Output of a DFT surrogate:

Ag2ScInO4 in P-3m1, Cl on O's site; ML-r²SCAN with HSE06 band edges (remark: further charges may be stable); trap level Et − Ev (1+/0) 2.1 eV
film of CuAu(101) on tetragonal zirconia-structured HfO2(001); ML-r²SCAN+rVV10 (remark: this method failed a lab check); work of separation 0.8 J/m^2
Tl3AlAs4 in P-43m; ML-DD-r²SCANH with spin-orbit coupling; predicted band-gap energy 0.1 eV
amorphous In0.7Sm0.3O0.91N0.39 deposited on GaN; ML-r²SCAN with hybrid band edges (remark: a learned potential made the glass; this method failed a lab check; 4f levels left out); band offset CBM(In0.7Sm0.3O0.91N0.39) − CBM(GaN) -1.1 eV
amorphous strontium tantalum hafnium silicon oxide (Sr0.33Ta0.32Hf0.21Si0.14O1.83); ML-r²SCAN+rVV10 (remark: a learned potential made the glass); E_form -3.3 eV atom⁻¹
AgZn2InS4 in I-42m, In_Zn center; ML-r²SCAN with HSE06 band edges (remark: further charges may be stable); trap level Et − Ev (1+/0) 2.2 eV
MgNi4H5 in I4/m, (310) surface; ML-DFT (r2SCAN); workfunction 4.4 eV
amorphous silicon bismuth oxide (Si0.92Bi0.08O1.96); ML-r²SCAN with HSE06's shift (remark: a learned potential made the glass; this method failed a lab check); predicted Tauc bandgap Eg 5.7 eV